Estimates from a network trained on simulations for possibly hypothetical materials

[ML-r2SCAN+rVV10] Cu4HfSe4 in I-42m: orientation-averaged linear expansion coefficient α(300 K) = 12.7 ×10⁻⁶ K⁻¹
[ML-r²SCAN] BeSiN₂ (beryllium silicon nitride) in #33: orientation-averaged linear expansion coefficient α(300 K) = 3.4 ×10⁻⁶ K⁻¹
[ML-r2SCAN, quasi-harmonic to first order] CaCd₄Se₅S₂ in #63: α_V/3 at 300 K (r2SCAN) = 11.6 ×10⁻⁶ K⁻¹
[ML-r2SCAN, quasi-harmonic to first order] copper tungsten sulfide (Cu₂WS₇) in #8: α_V/3 at 300 K (r2SCAN) = 15.6 ×10⁻⁶ K⁻¹
[ML-r2SCAN, quasi-harmonic to first order] Sr₄Nb₈Fe₂Ge₂N₃ in #10: α_V/3 at 300 K (r2SCAN) = 7.9 ×10⁻⁶ K⁻¹
[ML-r2SCAN+rVV10] Fe₃Si₂Te₃S₆ in #58: orientation-averaged linear expansion coefficient α(300 K) = 10.4 ×10⁻⁶ K⁻¹
[ML-r2SCAN, quasi-harmonic to first order] potassium iron oxide (K₂Fe₂O₃) in #14: α_V/3 at 300 K (r2SCAN) = 16.7 ×10⁻⁶ K⁻¹
[ML-r2SCAN, quasi-harmonic to first order] lithium zirconium telluride (LiZr₃Te₆) in #38: α_V/3 at 300 K (r2SCAN) = 17.0 ×10⁻⁶ K⁻¹
[ML-r2SCAN, quasi-harmonic to first order] terbium aluminum nickel germanide (Tb₂Al₂NiGe₂) in #63: α_V/3 at 300 K (r2SCAN) = 11.4 ×10⁻⁶ K⁻¹
[ML-r2SCAN, quasi-harmonic to first order] yttrium iron boride (YFe₁₁B) in #129: α_V/3 at 300 K (r2SCAN) = 10.6 ×10⁻⁶ K⁻¹
[ML-r2SCAN, quasi-harmonic to first order] lutetium titanium nitride (Lu₂TiN₃) in #12: α_V/3 at 300 K (r2SCAN) = 8.0 ×10⁻⁶ K⁻¹
[ML-r2SCAN, quasi-harmonic to first order] magnesium cadmium oxide (Mg₄CdO₅) in #87: α_V/3 at 300 K (r2SCAN) = 11.9 ×10⁻⁶ K⁻¹